Estimates, from a fitted model

Columns: ML-estimated modulus of compression [gigapascals]; ML-estimated enthalpy of formation from the elements [eV/at.]; ML-estimated Debye θ [kelvin]; ML-estimated Young's modulus [GPa]; ML-estimated thermal conductivity λ [W m⁻¹ K⁻¹]
Hf6N5 | 248, -1.78, 437, 360, 18.7
SbP2 | 38.8, -0.05, 277, 68, 6.9
PtC2 | 183, 0.34, 385, 240, 51
Sn2La | 55, -0.72, 218, 78, 11.8
SbFeH6Pb2 | 30.1, 0.11, 186, 39, 1.45
La0.3Ce0.7 (P6_3/mmc, #194) | 21.8, -0.06, 133, 32, 7.1
Rb2Ca3H8 | 25.8, -0.49, 359, 45, 3.58
AlFeCrV | 163, -0.26, 535, 240, 18.7
Co4AlSr2KO10 | 114, -2.08, 408, 130, 2.68
CrLaP3 | 105, -0.92, 387, 140, 3.54
Ir3B4 | 294, -0.18, 355, 250, 20.9
Sr3K6SiGe6O20 | 56, -2.42, 356, 72, 1.53
Mn2Pr2O7 | 177, -2.87, 512, 220, 3.71
Ba0.0505Ca0.9595Sn1.01Fe0.01Si0.98O5 | 118, -2.84, 507, 140, 3.21
TiB6 | 191, -0.25, 888, 270, 42.6